# A fitted model's guesses for possibly hypothetical materials

Within ML-DFT (r2SCAN), the Pb impurity in Pt at T = 650 K is found to have a free energy of segregation to grain boundaries of -0.57 eV.
Within ML-r2SCAN+rVV10, FrAg2CuS2 (francium silver copper sulfide) (#12) is found to have a mean electron effective mass of 0.46 electron masses.
the SrTiO3/CaHfO3 heterojunction grown on SrTiO3(001) was studied in an ML model of a dielectric-dependent hybrid with spin–orbit coupling (remark: this method failed a lab check), where its electron barrier from the first layer into the second equals 2.65 eV.
Within ML-DFT (r2SCAN), the (0001) face of NdOF (#166) (remark: 4f levels left out) is found to have an ionization potential of 6.28 eV.
Within ML-DFT (r2SCAN), SrSc2(SeO3)4 (#2) is found to have an electronic permittivity of 3.37.
Mo(110) on PbO(001) was studied in ML-r2SCAN+rVV10 with HSE06 band edges, where its electron barrier equals 0.60 eV.
The (301) surface of Zr6GaNi4Sn2H11 (Pnma) was studied in ML-DFT (PBEsol), where its surface energy equals 1.50 J/m².
Within ML-hybrid DFT (HSE06), the (100) surface of Sr3Sn2O7 (I4/mmm) (from the bulk band edges) is found to have an ionization potential of 5.60 eV.
Within ML-r2SCAN+rVV10, ZrCuGeAs (#129) is found to have a formation energy of -0.68 eV per atom.
amorphous Si54Y46 oxide was studied in an ML model of a learned potential, where its density equals 3.70 g/cm³.
Sc2Co9Si4Ni3Rh2 (#221) was studied in ML-DFT (r2SCAN), where its plasma frequency equals 2.71 eV.
the InxAl1−xSb (x = 0.0625)/InxAl1−xAs (x = 0.375) heterojunction grown on InP(001) was studied in ML-HSE06 with spin–orbit coupling (remark: this method failed a lab check), where its electron barrier from the first layer into the second equals -0.19 eV.